# Values estimated by a neural network (not calculations)

Q: What does ML-r2SCAN+rVV10 give for a-Sn₀.₄₅Zn₀.₃In₀.₂₅O₁.₅₇₅ (remark: a learned potential made the glass)?
A: The formation energy is -1.72 eV per atom.

Task: estimate the ML-r²SCAN result for B₈Co₈₅Nb₇ metallic glass (remark: a learned potential made the glass).
Answer: formation energy 0.08 eV per atom

Q: What does ML-r2SCAN+rVV10 give for a-Si₀.₃₆Y₀.₃₆Ca₀.₂₈OxNy (N/(N+O) = 0.47) (remark: a learned potential made the glass)?
A: The formation energy is -2.50 eV per atom.

Q: What does ML-r²SCAN give for B₁₉Fe₄₆Ni₃₅ metallic glass (remark: a learned potential made the glass)?
A: The formation energy is -0.01 eV per atom.

Task: estimate the ML-r2SCAN+rVV10 result for amorphous Si60Sr32P8 oxide (remark: a learned potential made the glass).
Answer: formation energy -3.08 eV per atom

Task: estimate the ML-r²SCAN result for Co₉₁P₉ metallic glass (remark: a learned potential made the glass).
Answer: formation energy 0.02 eV per atom

Q: What does ML-r2SCAN+rVV10 give for a-In₉Se₃₀Sn₂₄Te₃₇ (remark: a learned potential made the glass)?
A: The formation energy is -0.19 eV per atom.

Q: What does ML-r2SCAN+rVV10 give for a-As₆₁Ge₃S₈Se₂₈ (remark: a learned potential made the glass)?
A: The formation energy is 0.02 eV per atom.

Task: estimate the ML-r2SCAN+rVV10 result for a-B₀.₅₇Ca₀.₄Zr₀.₀₃OxNy (N/(N+O) = 0.44) (remark: a learned potential made the glass).
Answer: formation energy -2.16 eV per atom

Task: estimate the ML-r2SCAN+rVV10 result for a-Pt₃₈Te₆₂ (remark: a learned potential made the glass).
Answer: formation energy -0.34 eV per atom

Q: What does ML-r²SCAN give for a-P₆₂Ta₃₈ (remark: a learned potential made the glass)?
A: The formation energy is -0.51 eV per atom.

Task: estimate the ML-r2SCAN+rVV10 result for amorphous Sn8Hf89Se3 (remark: a learned potential made the glass).
Answer: formation energy -0.03 eV per atom